Estimates, from a fitted model

# ML-estimated energy gap [eV]; ML-estimated enthalpy of formation [eV/atom]; ML-estimated hardness [gigapascals]; ML-estimated atomic volume [Å^3]
B₆Ba₃S₁₆Si₂: 3.6 -1.11 4.3 20.3
SrZnSe0.3S0.7O: 3.0 -2.09 3.3 19.33
GeO₃Sb: 3.5 -1.62 5.1 15.78
SrCuTeI (P4/nmm): 2.4 -1.20 1.4 30.4
BeGeTe₄Tl₂: 0.75 -0.30 1.3 29.2
Rb₀.₀₆Cs₁.₉₄As₄Pd₃O₁₄: 2.1 -1.38 4.3 17.08
Ag₁.₆As₀.₄CrO₄: 1.6 -1.29 3.2 13.31
B₇K₃Na₄O₁₄: 5.7 -2.53 3.7 12.25